The following values are all machine-learning estimates of the named functional's results, rather than calculations or measurements. Some random noise has been added.

Using ML-estimated r2SCAN, we find that the film-substrate work of separation (including relaxation, with the impurity remaining on the surface where it is more stable) for the W(110)/PtCoO2(11-20) boundary decorated with nitrogen at a coverage of 0.94 ML (remark: not checked against measurements) is about 1.2 J/m².
The entry for MoB(110) covered first with boron at 10.7 atoms per nm² and then with Ce(111) (remark: this method has passed no lab check, and failed one on pairs that react) records the ML-estimated r²SCAN+rVV10 film-substrate work of separation (including relaxation, with the impurity remaining on the surface where it is more stable) as 4.4 J/m².
With ML-estimated r2SCAN, the work of adhesion (energy per area to part the interface into relaxed surfaces, leaving the impurity where the energy is lower) for MgF2(110) covered first with carbon at 1/3 monolayer coverage and then with Ag(001) (remark: not checked against measurements) is about 0.1 J/m².
In the case of the Ni(111)/rock salt-type TaN(001) junction incorporating a sheet density of 3.1e14 sulfur atoms per cm² (remark: not checked against measurements), the relaxed work of separation (impurity left on the energetically preferred surface) from ML-estimated r2SCAN is 1.85 J/m².
The ML-estimated r²SCAN+rVV10 value of the relaxed work of adhesion for Ir(111) deposited over oxygen impurities at 1.3e15 cm⁻² on OsB2(210) (remark: this method has passed no lab check, and failed one on pairs that react) is 0.8 J/m².
